Surrogate-model predictions

Calculations on Pnma SrCO3(101)/Fm-3m RbI(100) with ML-estimated r²SCAN+rVV10 yield a work of separation (WoS) of 0.54 J/m^2.
With ML-estimated r²SCAN+rVV10, we obtain for Ni(111)/La-terminated X1 oxyorthosilicate-type La2SiO5(010) (remark: this method failed a lab check: a work of adhesion's change between two substrates) an interfacial cleavage energy of 1.28 J/m^2.
Calculations on Cmcm CaAg(111)/Fm-3m Ar(100) with ML-estimated r²SCAN+rVV10 (remark: this method failed a lab check: work of separation) yield a work of separation (WoS) of 0.13 J/m^2.
Calculations on R-3c Ni3C(10-14)/Fm-3m Pd(111) with ML-estimated r²SCAN+rVV10 yield a work of separation (WoS) of 3.52 J/m^2.
Calculations on Fd-3m C(100) on Pm-3m CsPbCl3(100) with ML-estimated r²SCAN+rVV10 yield a work of separation (WoS) of 0.94 J/m^2.
Calculations on P-3m1 PdTe2(0001)/F-43m InP(111)A with ML-estimated r²SCAN+rVV10 (remark: this method failed a lab check: work of separation) yield a work of separation (WoS) of 0.86 J/m^2.
Calculations on I4/mmm Li2CN2(101) on P42/nmc ZrO2(101) with ML-estimated r²SCAN+rVV10 yield a work of separation (WoS) of 0.8 J/m^2.
With ML-estimated r²SCAN+rVV10, we obtain for P6/mmm CoSn(20-21)/Pm-3m MgAg(111) a work of separation (WoS) of 1.99 J/m^2.
Calculations on Pm-3m LuMg(110) on Fm-3m Al(100) with ML-estimated r²SCAN+rVV10 yield a work of separation (WoS) of 2.41 J/m^2.
Calculations on Pm-3m Pd3Sn(110) on P4/nmm BiOBr(001) with ML-estimated r²SCAN+rVV10 (remark: this method failed a lab check: work of separation) yield a work of separation (WoS) of 0.82 J/m^2.
Calculations on Immm V3B4(001) on Fm-3m Fe3Al(111) with ML-estimated r²SCAN+rVV10 yield a work of separation (WoS) of 5.41 J/m^2.
With ML-estimated r²SCAN+rVV10, we obtain for I4/mmm Ba2HfS4(001)/Fm-3m SrF2(111) a work of separation (WoS) of 0.43 J/m^2.
Calculations on Pm-3n Mo3Si(111)/I41md NbAs(101) with ML-estimated r²SCAN+rVV10 yield a work of separation (WoS) of 3.71 J/m^2.
With ML-estimated r²SCAN+rVV10, we obtain for P63/mmc Tm(10-10)/F-43m AlAs(110) (remark: this method failed a lab check: work of separation) a work of separation (WoS) of 2.23 J/m^2.
Calculations on I41/amd Sn(110)/P6/mmm NdGa2(10-11) with ML-estimated r²SCAN+rVV10 yield a work of separation (WoS) of 1.65 J/m^2.
Calculations on P213 CoSi(110) on P4/nmm AcOCl(001) with ML-estimated r²SCAN+rVV10 (remark: this method failed a lab check: work of separation) yield a work of separation (WoS) of 0.36 J/m^2.
Calculations on P63/mmc Pt2Si3(0001)/Cmcm AgCuS(001) with ML-estimated r²SCAN+rVV10 (remark: this method failed a lab check: work of separation) yield a work of separation (WoS) of 2.14 J/m^2.
Calculations on Pm-3m K3OI(100) on Immm K2PtS2(011) with ML-estimated r²SCAN+rVV10 yield a work of separation (WoS) of 0.44 J/m^2.
With ML-estimated r²SCAN+rVV10, we obtain for Fd-3m Ti2C(100)/I4/mcm SrS2(001) (remark: this method failed a lab check: work of separation) a work of separation (WoS) of 3.38 J/m^2.
With ML-estimated r²SCAN+rVV10, we obtain for P-43m Cu3NbSe4(110)/Fm-3m NaCl(110) a work of separation (WoS) of 0.6 J/m^2.
With ML-estimated r²SCAN+rVV10, we obtain for Fm-3m NaBr(100) on P21/m TiS3(001) a work of separation (WoS) of 0.22 J/m^2.
With ML-estimated r²SCAN+rVV10, we obtain for Cmcm CaAg(010) on Pm-3m YZn(110) a work of separation (WoS) of 1.47 J/m^2.
Calculations on P63/mmc Be(0001)/I41/a SrMoO4(001) with ML-estimated r²SCAN+rVV10 (remark: this method failed a lab check: work of separation) yield a work of separation (WoS) of 0.5 J/m^2.
With ML-estimated r²SCAN+rVV10, we obtain for Fd-3m YIr2(100)/Im-3m Mo(110) a work of separation (WoS) of 4.51 J/m^2.